Output of a DFT surrogate for known or invented materials (not calculations).

ML-MS2 run on Ag₁₀Co₂Ga₇HoBa₂ (Fm3̄m) (remark: 4f levels left out) finished: predicted band gap Eg = 0.00 eV
ML-r2SCAN run on NiSb3S6 (P1) finished: predicted band gap Eg = 0.31 eV
ML-r2SCAN+rVV10 run on HfPbO₄ (P2₁2₁2) finished: predicted band gap Eg = 1.76 eV
ML-r2SCAN+rVV10 run on NbAgTe₂ (Cm) finished: predicted band gap Eg = 0.00 eV
ML-r2SCAN run on Ti2Nb2W3As2 (I4/mmm) finished: predicted band gap Eg = 0.00 eV
ML-r2SCAN run on In₃Ga₂PdY₃ (P6̄2m) finished: predicted band gap Eg = 0.00 eV
ML-r2SCAN+U run on TiBi₂₅O₃₉ (P1) finished: predicted band gap Eg = 0.69 eV
ML-r2SCAN run on La5Gd2Si (I4/mcm) finished: predicted band gap Eg = 0.00 eV